ML estimates for materials that may not exist:

Calculations on ordered IrIn$_{0.8}$Al$_{0.2}$ (P4/mmm, No. 123) with ML-DFT-r2SCAN yield an interband ε2 (3 eV) of 10.4.

With ML-DFT-r2SCAN, we obtain for SrAuMg (Pnma, No. 62) an interband ε2 (3 eV) of 4.99.

With ML-DFT-r2SCAN, we obtain for K2Rh4As3P (P-4m2) an interband ε2 (3 eV) of 9.1.

With ML-DFT-r2SCAN, we obtain for Ba$_{2}$Zn$_{5}$Bi (Cmcm, No. 63) an interband ε2 (3 eV) of 12.5.